Estimates, from a fitted model

For each compound: ML-estimated formation enthalpy [eV/at.]; ML-estimated bulk modulus [GPa]; ML-estimated highest Γ-point phonon frequency [cm⁻¹]
P3Ni2, -0.40, 144, 450
HoSbF, -2.5, 74, 326
rhombohedral Ti8Ga41 (space group R-3), -0.29, 85, 278
Mn2Te, -0.23, 44.1, 234
Ba2MoO5, -2.8, 64, 870
RbS3, -0.63, 13.3, 506
BaTiB2F12, -3.4, 21.6, 1077
Cu3Te4As, -0.09, 55, 205
AlNi2P, -0.65, 156, 414
PdPt3, -0.01, 262, 204
PdHfF6, -3.0, 14.1, 641
Zr2Bi3, -0.54, 77, 192
Sc2MnP2S7, -1.2, 40.8, 549
Mg2ZnAs2, -0.60, 55, 282
Ba5Sc4Se10, -2.1, 51, 248
Cs2PbI6, -1.1, 10.5, 143
cubic Sc2Ni (space group Fd-3m), -0.37, 86, 255
caesium selenide, -1.3, 13.8, 102
CsPr4As3Se2O12, -2.5, 65, 813
Y4Cl6O, -2.5, 42.4, 471
TbNO4, -1.8, 88, 1344
BaCl2O6, -0.9, 26.7, 1010
HfP5, -0.54, 74, 495
cubic CaAu (space group Pm-3m), -0.73, 53, 141